These calculated values have been blurred a little, so none is exact

formula  symmetry  case  theory  remark  result
monoclinic HfO2  -  Nb occupying one Hf site in the first coordination shell of O at an interstitial site  approximate HSE06  -  binding energy (positive if they attract) (between neutral defects) 1.37 eV
α-Al2O3  -  C_O-Zr_Al pair  approximate HSE06  -  binding energy (positive if they attract) (C_O(-2) + Zr_Al(+1) → C_O–Zr_Al(-1)) 1.87 eV
rhombohedral perovskite LaAlO3  -  H interstitial and substitutional N on the O site on neighbouring sites  approximate HSE06  -  energy of the 0/-2 transition above the valence band top 5.13 eV
zinc-blende InP  -  interstitial He [0]  approximate r2SCAN  -  migration energy (in all three dimensions) 0.17 eV
4H-SiC  -  Al_Si substitutional defect with Cl substituting for C as its nearest neighbour  approximate HSE06  -  binding energy (attraction positive) for Al_Si(-1) + Cl_C(0) → Al_Si–Cl_C(-1) 0.95 eV
alpha-quartz SiO2  P3221  F on O's site next to a vacancy of Si  approximate HSE06  F_O–v_Si(-3) may not be converged  -2/-3 thermodynamic level (from VBM) 5.54 eV
Sc2O3  -  Cl_O-V_O pair [+3], bixbyite  approximate HSE06  -  rate-limiting migration barrier (in all three dimensions) 1.99 eV
beta-Ga2O3  -  Sn atom occupying a Ga site beside S in place of one O atom  approximate HSE06  -  complex binding energy with E_F at the conduction band's bottom -0.38 eV
diamond cubic Si  Fd-3m  complex of antimony at a silicon site and a chlorine atom at an interstitial site  approximate HSE06  Sb_Si–Cl_i(+2) is lower with its parts further apart  stabilization energy of the pair in Sb_Si(+1) + Cl_i(+1) → Sb_Si–Cl_i(+2) -0.88 eV
zinc-blende CdTe  -  interstitial Pd atoms, q = 0  approximate r2SCAN  -  migration enthalpy (in all three dimensions) 0.52 eV
GaAs  -  Mn atom at an interstitial site in charge state +2, zinc-blende, unpaired electrons: 5  approximate r2SCAN  -  migration enthalpy (in all three dimensions) 0.47 eV
bulk 2H-MoS2  -  Re replacing a Mo atom beside Cl in place of one S atom  approximate HSE06  -  +2/+1 ionization level above the VBM 0.3 eV